At the ML-DFT-r2SCAN level, the (01-12) surface of Ta5Hf [P-3m1] shows an E_vac − E_F of 4.52 eV. According to ML-DFT-r2SCAN, HfMoIrPt3 (100) [P4/nmm] has an E_vac − E_F of 4.80 eV. According to ML-DFT-r2SCAN, Hf4Ta20Ti6Zn35 (0001) [P3m1] has an E_vac − E_F of 4.30 eV. According to ML-DFT-r2SCAN, Pb5Sn3 (10-12) [P63/mcm] has an E_vac − E_F of 3.97 eV. According to ML-DFT-r2SCAN, CuNiSn (150) [Cmcm] has an E_vac − E_F of 4.53 eV. At the ML-DFT-r2SCAN level, LaRh2As2 (103) [I4/mmm] shows an E_vac − E_F of 3.90 eV. According to ML-r2SCAN+rVV10, Sb3AsSe3 (010) [Cm] has an E_vac − E_F of 4.64 eV. At the ML-DFT-r2SCAN level, In2Cu9Sn (111) [Fm-3m] shows an E_vac − E_F of 4.54 eV. According to ML-DFT-r2SCAN, Ba2Cu2Ga (001) [Immm] has an E_vac − E_F of 1.79 eV. At the ML-DFT-r2SCAN level, the (011) surface of ScSbS2 [C2/c] shows an E_vac − E_F of 4.87 eV. According to ML-DFT-r2SCAN, Ru7Si (100) [Pm-3] has an E_vac − E_F of 4.69 eV. At the ML-r2SCAN+rVV10 level, BaZr6AlZn (331) [Cmm2] shows an E_vac − E_F of 3.17 eV.